# A fitted model's guesses for real and hypothetical materials

ML-DFT-r2SCAN predicts that SrYNi (Pnma) has a ħω_p (intraband, unscreened) of 2.32 eV.
ML-DFT-r2SCAN predicts that TiSrPb3O6 (No. 148) has a Frohlich constant for electrons of 2.80.
ML-r2SCAN+U gives MoNiRbO6 (No. 5) (T/K = 300) a frequency at which the normalised accumulated lattice thermal conductivity reaches 50% of 60.3 cm^-1.
ML-r2SCAN, against HSE06's band edges gives H in an interstitial position in SnAl4O7 (No. 31) a deepest defect transition level, from the nearer of the VBM and CBM of 1.55 eV.
ML-DFT-r2SCAN predicts that AuRhSr (No. 74) has an interband contribution to ε_2 at 0.5 eV of 47.
ML-r2SCAN+rVV10 gives amorphous GaInSnGe (atomic ratio Ga:In:Sn:Ge = 76:16:3:5) (remark: a learned potential made the glass) an average CN of 6.5.
ML-r2SCAN+rVV10 gives SnIrO5 (C2/m) a maximum local magnetic moment of 0.58 Bohr magnetons.
ML-HSE06 + SOC predicts that Al0.9375Ga0.0625As0.4375Sb0.5625/InAs on AlAs(001) has a predicted band gap of Al0.9375Ga0.0625As0.4375Sb0.5625 of 1.12 eV.